Surrogate-model predictions

We ran ML-predicted HSE06 on Ga on Si's site next to In on Si's site in 4H-SiC [P63mc] (remark: shallow levels aren't counted) and found that its transition level above valence band (0/-1) is 0.37 eV.
We ran ML-predicted HSE06 on S_{i} diffusion in rock-salt MgO (q = -2) and found that its migration barrier is 1.85 eV.
When V_{Zr}-Mg_{Hf} in monoclinic ordered Hf0.5Zr0.5O2 [Pc, no. 7] (modeled as an ordered alloy) is calculated with ML-HSE06 (remark: shallow levels aren't counted), the transition level above valence band (-1/-2) is 1.55 eV.
We ran ML-HSE06 on O_{i}-La_{Hf} in m-HfO2 and found that its binding energy (positive if they attract) (Fermi level at the conduction band's bottom) is 0.17 eV.
We ran ML-estimated HSE06 on Lu_{In}-Ga_{Zn} in monoclinic indium gallium zinc oxide (InGaZnO4) [P2/m, no. 10] (modeled as an ordered alloy) and found that its binding energy (positive if they attract) (between neutral defects) is 0.03 eV.
When H_{i} diffusion in rhombohedral LaAlO3 (q = -1) is calculated with estimated r2SCAN, the migration barrier is 0.93 eV.
We ran ML-estimated HSE06 on interstitial Ni next to interstitial O in diamond cubic Si [Fd-3m] and found that its binding energy (positive if they attract) (Fermi level at the valence band's top) is 0.36 eV.
When Cr_{i}-Mg_{Ga} in wurtzite GaN is calculated with surrogate HSE06, the binding energy (positive if they attract) (Fermi level at the valence band's top) is 1.85 eV.